Learned estimates of DFT results for real and hypothetical materials (not simulated directly).

crystal & space group & method & plasma frequency [eV] \\
\hline
Ta2Co3Ge & P6_3/mmc, no. 194 & ML-r²SCAN & 2.4 \\
Bi2PtS4 & Fd-3m, no. 227 & ML-r²SCAN & 2.1 \\
YGaFe2Co4Si & Cmcm, no. 63 & ML-r²SCAN & 3.3 \\
ScMgRh2 & Fm-3m, no. 225 & ML-r²SCAN & 5.9 \\